Estimated by a model fitted to DFT

Co2MnGe (110) with a PtSb (10-10) overlayer by ML-predicted r2SCAN+rVV10 -> separation work 2.47 J m-2
TaB (111) with a Ti3AlC (100) overlayer by ML-predicted r2SCAN+rVV10 -> separation work 4.1 J m-2
P-3m1 SiTe2(0001) on P-3m1 AgScSe2(10-10) by ML-predicted r2SCAN+rVV10 (remark: this method failed a lab check: work of separation) -> separation work 0.3 J m-2
SrMnO3 (111) with a Cu3Au (111) overlayer by ML-predicted r2SCAN+rVV10 (remark: this method failed a lab check: work of separation) -> separation work 1.81 J m-2
Im-3m Cr(100) on Fm-3m Cs2PtCl6(111) by ML-predicted r2SCAN+rVV10 (remark: this method failed a lab check: work of separation) -> separation work 1.13 J m-2
CaF2 (110) with a KNbO3 (100) overlayer by ML-predicted r2SCAN+rVV10 -> separation work 0.69 J m-2
Ti2N (111) with a Be (0001) overlayer by ML-predicted r2SCAN+rVV10 -> separation work 3.63 J m-2
Al4CO4 (110) with a Ti2GaN (0001) overlayer by ML-predicted r2SCAN+rVV10 (remark: this method failed a lab check: work of separation) -> separation work 1.78 J m-2